BiHfTe2 (P2/c, #13) / ML-r2SCAN / 44 component of the elastic stiffness tensor in Voigt notation 17.4 GPa
NdIrIn2 (Cmcm, #63) / ML-r2SCAN / 44 component of the elastic stiffness tensor in Voigt notation 44.3 GPa